Machine-learning estimates, not calculations

We ran estimated DFT-HSE06 on the N_i–La_Hf pair in monoclinic hafnia and found that its binding energy (positive if they attract) (Fermi level at the host's own trapped hole's level) is 0.45 eV.